Sc₃Hf₂B₄N₃ (space group #186), v(N)⁰, N-rich growth conditions by ML-r2SCAN -> formation energy 4.62 eV